Crystal & Symmetry & Method & Result \\
\hline
Mg2CdMnO4 & I-42m & ML-r2SCAN+U & 33 component of the elastic stiffness tensor in Voigt notation 140 GPa \\
Co4 Ga1 Ni2 Pd3 Si4 & I4/mmm, #139 & ML-r2SCAN & interband contribution to ε_2 at 5 eV 8.6 \\
LiCuO2 & C2/m & ML-r2SCAN + spin-orbit coupling & band gap E_g including spin-orbit coupling (r2SCAN) 0.70 eV \\
As1 Lu2 Mg2 Na1 S4 & C2/m, #12 & ML-r2SCAN & cohesive energy E_c 4.59 eV atom⁻¹ \\
Al1 La1 Mg2 Pt4 & R-3m, #166 & ML-r2SCAN & CIE L* 84.3 \\
Co1 Mg6 Pt2 & I4/mmm, #139 & ML-r2SCAN & energy gain of the FM state over the most stable alternative spin configuration -8 meV per magnetic atom \\
La1 Ni4 Sn2 Y1 & P-6m2, #187 & ML-r2SCAN & tensile modulus 102 GPa \\
Au3 Ge1 Sn4 Sr2 & P-4m2, #115 & ML-r2SCAN & interband contribution to ε_2 at 1.25 eV 23.8 \\
Np1 S4 Sb1 & I4_1/acd, #142 & ML-r2SCAN & tensile modulus 53 GPa \\
ScSeCoW2 & I-4m2 & ML-r2SCAN & interband contribution to ε_2 at 3 eV 18.7 \\
Au2 Hf1 Mg1 O4 & Pbcn, #60 & ML-r2SCAN shifted to the HSE06 gap & n_∞ 2.44 \\
La3 N4 & Immm, #71 & ML-r2SCAN & interband contribution to ε_2 at 3 eV 3.74 \\